Predictions of a model fitted to DFT for possibly hypothetical materials (not calculations):

ML-HSE06 run on PtBi3Ti15Na3O38 in P1 finished: estimated band gap = 3.5 eV
ML-r2SCAN run on Sc2TiB4N in R-3m finished: estimated band gap = 0.0 eV
ML-r2SCAN run on LaK3Si2O7 in P6_3/mmc finished: mean lattice thermal conductivity with one isotope of each element at 300 K by the Boltzmann equation in r2SCAN = 1.0 W/(m K)
ML-r2SCAN+rVV10 run on HgZrZnS3 in P4/mmm finished: energy of formation = -1.1 eV/atom
ML-r2SCAN run on GaLa2TlS5 in Cmc2_1 finished: hole mass = 1.0 m_e
ML-r2SCAN run on crystalline MoW on amorphous HfO2 with 7 O/nm² between them (remark: a learned potential made the glass) finished: unrelaxed work of separation = 2.8 J/m²
ML-r2SCAN+rVV10 run on LaBr3 in Cmcm, (101) surface finished: ionization energy = 7.2 eV
ML-r2SCAN+rVV10 with HSE06 band edges run on single-layer PtTe2 in contact with PdBi2 (remark: this method failed a lab check) finished: electron barrier = 0.5 eV
ML-r2SCAN run on melt-quenched amorphous 48TiO2·34GeO2·18HfO2 (remark: a learned potential made the glass) finished: static dielectric constant = 16
ML-r2SCAN run on HoK3Ge2O7 in P6_3/mcm (remark: without LO-TO splitting) finished: top optical phonon = 895 cm-1
ML-HSE06 + SOC run on Si0.34375Ge0.65625/Ni on Si0.75Ge0.25(001) (remark: this method failed a lab check) finished: hole barrier from the first layer into the second = 0.7 eV
ML-r2SCAN+U run on Mo4Sc3Br2F20 in Cmce finished: hole mass = 10 m_e
ML-HSE06 run on HfGeO4 in Cmmm, interstitial hafnium (Hf_{i}) (remark: further charges may be stable) finished: transition level above valence band (0/-1) = 4.0 eV
ML-r2SCAN run on Al4Ca2Sr6Te15S2 in P1 finished: estimated band gap = 0.9 eV
ML-r2SCAN run on Al4HgAs4Te in R3m finished: electronic permittivity = 9
ML-r2SCAN+rVV10 with HSE06 band edges run on Pt3Sn (111)/PbF2 (110) finished: electron barrier = 2.9 eV
ML-r2SCAN+rVV10 run on PaNa3Cl7 in Cm finished: mean electron mass = 23 m_e
ML-r2SCAN run on Cd4MgO5 in I-4, at 300 K finished: isotopically pure lattice thermal conductivity = 8 W/(m K)
ML-HSE06 run on Mg3Te2Se in Cc, missing selenium atom (v_{Se}) (remark: further charges may be stable) finished: transition level above valence band (0/-1) = 3.0 eV
ML-r2SCAN run on Ta2SnO6 in C2 finished: mean electron mass = 2.1 m_e
ML-r2SCAN run on CoNi4Zn in P4/mmm finished: energy of formation = -0.1 eV/atom
ML-r2SCAN+rVV10 run on amorphous Si71Y21Zr8 oxynitride with 40% N (remark: a learned potential made the glass) finished: formation energy = -2.4 eV/atom
ML-r2SCAN+rVV10, without spin-orbit coupling, averaged at 300 K, over all directions run on C12H14N2O3S3 in P-1 finished: mean hole mass = 8 mₑ
ML-r2SCAN run on BaAg6Ge4 in P-6 finished: bulk modulus = 73 GPa
ML-RPBE run on Ta3As2PO12 in P321, (10-10) surface finished: adsorption energy of CO by RPBE = -0.4 eV
an ML model of a dielectric-dependent hybrid + SOC run on Sr0.5Pb0.5Zr0.75Hf0.25O3–NaTaO3 heterointerface, coherently strained to (001)-oriented KTaO3 (remark: this method failed a lab check) finished: hole barrier from the first layer into the second = 1.0 eV
ML-r2SCAN run on Rh3NiAl14Mn4Ti8 in P3m1 finished: estimated band gap = 0.0 eV
ML-PBEsol run on CuDy3O in Cmcm, (001) facet finished: work function = 2.9 eV
ML-r2SCAN run on amorphous Sb43S21Se36 (remark: a learned potential made the glass) finished: static dielectric constant = 27
ML-HSE06 run on URaSi2O8 in Cmcm, tantalum dopant on a uranium site (Ta_{U}) (remark: further charges may be stable) finished: transition level above valence band (0/-1) = 1.6 eV
ML-r2SCAN with hybrid band edges run on amorphous Ti0.9Ta0.1O2.05 on single-layer MoTe2 (remark: a learned potential made the glass; this method failed a lab check) finished: electron barrier = -0.1 eV
ML-PBEsol run on C6O3N6 in P-6m2 finished: shear modulus = 5 GPa